SnMoO4 (space group R-3, no. 148) | ML-r²SCAN, quasi-harmonic to first order | r²SCAN orientation-averaged coefficient of linear thermal expansion at 300 K 6.4 ×10⁻⁶ K⁻¹
Zn2B3AsRu6 (space group Pnma, no. 62) | ML-r²SCAN, quasi-harmonic to first order | r²SCAN orientation-averaged coefficient of linear thermal expansion at 300 K 8.5 ×10⁻⁶ K⁻¹
La6Ru7Al16 (space group Fm-3m, no. 225) | ML-DFT (r2SCAN) | average linear thermal expansivity at T = 300 K 9.4 ×10⁻⁶ K⁻¹
Co9Si4B2 (space group I-42m, no. 121) | ML-r²SCAN, quasi-harmonic to first order | r²SCAN orientation-averaged coefficient of linear thermal expansion at 300 K 9.6 ×10⁻⁶ K⁻¹
Sc6SiSe4 (space group Cmcm, no. 63) | ML-r²SCAN, quasi-harmonic to first order | r²SCAN orientation-averaged coefficient of linear thermal expansion at 300 K 12.9 ×10⁻⁶ K⁻¹
Ti21V3Cu4Rh20 (space group I-4, no. 82) | ML-DFT (r2SCAN) | average linear thermal expansivity at T = 300 K 8.3 ×10⁻⁶ K⁻¹
MgCoGa4 (space group I4/mcm) | ML-DFT (r2SCAN) | average linear thermal expansivity at T = 300 K 17.8 ×10⁻⁶ K⁻¹
ordered SrNb7Se4.5S4.5 (space group P4_332, no. 212) | ML-DFT (r2SCAN) | average linear thermal expansivity at T = 300 K 9.3 ×10⁻⁶ K⁻¹
CrZr3S6 (space group R-3) | ML-r²SCAN+rVV10, quasi-harmonic to first order | r²SCAN orientation-averaged coefficient of linear thermal expansion at 300 K 11.9 ×10⁻⁶ K⁻¹
Ac9ZrSi7Ir3Os3 (space group R-3c, no. 167) | ML-r²SCAN, quasi-harmonic to first order | r²SCAN orientation-averaged coefficient of linear thermal expansion at 300 K 8.5 ×10⁻⁶ K⁻¹
ScIn2Re3N8 (space group P3_1, no. 144) | ML-DFT (r2SCAN) | average linear thermal expansivity at T = 300 K 4.2 ×10⁻⁶ K⁻¹
CaNi12B6 (space group R-3m, no. 166) | ML-r²SCAN, quasi-harmonic to first order | r²SCAN orientation-averaged coefficient of linear thermal expansion at 300 K 9.3 ×10⁻⁶ K⁻¹
La3GaAs5 (space group C2/m, no. 12) | ML-DFT (r2SCAN) | average linear thermal expansivity at T = 300 K 11.7 ×10⁻⁶ K⁻¹
PdCuP (space group P-62m, no. 189) | ML-r²SCAN, quasi-harmonic to first order | r²SCAN orientation-averaged coefficient of linear thermal expansion at 300 K 16.4 ×10⁻⁶ K⁻¹
V7Ni12AsO32 (space group P2_1/c, no. 14) | ML-r²SCAN, quasi-harmonic to first order | r²SCAN orientation-averaged coefficient of linear thermal expansion at 300 K 6.8 ×10⁻⁶ K⁻¹
CaGe7P12 (space group R-3, no. 148) | ML-r²SCAN+rVV10, quasi-harmonic to first order | r²SCAN orientation-averaged coefficient of linear thermal expansion at 300 K 8.2 ×10⁻⁶ K⁻¹
Hf6Th4Ti2Se6N3 (space group P2_12_12_1, no. 19) | ML-r²SCAN, quasi-harmonic to first order | r²SCAN orientation-averaged coefficient of linear thermal expansion at 300 K 8.4 ×10⁻⁶ K⁻¹
LaTi4Se8 (space group R-3m, no. 166) | ML-r²SCAN, quasi-harmonic to first order | r²SCAN orientation-averaged coefficient of linear thermal expansion at 300 K 13.3 ×10⁻⁶ K⁻¹
ZrNbAlC (space group P63mc) | ML-r²SCAN, quasi-harmonic to first order | r²SCAN orientation-averaged coefficient of linear thermal expansion at 300 K 6.5 ×10⁻⁶ K⁻¹
Ga8Sb7N (space group F-43m, no. 216) | ML-DFT (r2SCAN) | average linear thermal expansivity at T = 300 K 7.6 ×10⁻⁶ K⁻¹
CaRh6Bi3As (space group P-6m2, no. 187) | ML-r²SCAN, quasi-harmonic to first order | r²SCAN orientation-averaged coefficient of linear thermal expansion at 300 K 12.0 ×10⁻⁶ K⁻¹
Cu2MgSiSe4 (space group P-421m) | ML-r²SCAN+rVV10, quasi-harmonic to first order | r²SCAN orientation-averaged coefficient of linear thermal expansion at 300 K 8.5 ×10⁻⁶ K⁻¹
Ti3Ga (space group Pm-3m, no. 221) | ML-r²SCAN, quasi-harmonic to first order | r²SCAN orientation-averaged coefficient of linear thermal expansion at 300 K 9.0 ×10⁻⁶ K⁻¹
NaSc6N2 (space group P-3m1) | ML-DFT (r2SCAN) | average linear thermal expansivity at T = 300 K 11.3 ×10⁻⁶ K⁻¹
Sc2V3O8 (space group Cmc21) | ML-DFT (r2SCAN) | average linear thermal expansivity at T = 300 K 6.3 ×10⁻⁶ K⁻¹
PbSc3Te2 (space group Immm, no. 71) | ML-DFT (r2SCAN) | average linear thermal expansivity at T = 300 K 13.4 ×10⁻⁶ K⁻¹
C8H20N22O6 (space group P-1, no. 2) | ML-r²SCAN, quasi-harmonic to first order | r²SCAN orientation-averaged coefficient of linear thermal expansion at 300 K 22.0 ×10⁻⁶ K⁻¹
TeSN4 (space group P3121) | ML-DFT (r2SCAN) | average linear thermal expansivity at T = 300 K 22.9 ×10⁻⁶ K⁻¹
Gd6SO12 (space group R-3, no. 148) | ML-DFT (r2SCAN) | average linear thermal expansivity at T = 300 K 8.5 ×10⁻⁶ K⁻¹
CaMg4O8 (space group R-3m) | ML-r²SCAN+U | average linear thermal expansivity at T = 300 K 9.7 ×10⁻⁶ K⁻¹
Zr7NiTe16 (space group Fm-3m, no. 225) | ML-DFT (r2SCAN) | average linear thermal expansivity at T = 300 K 13.3 ×10⁻⁶ K⁻¹
InGa (space group P4/nmm) | ML-r²SCAN+rVV10 | average linear thermal expansivity at T = 300 K 21.0 ×10⁻⁶ K⁻¹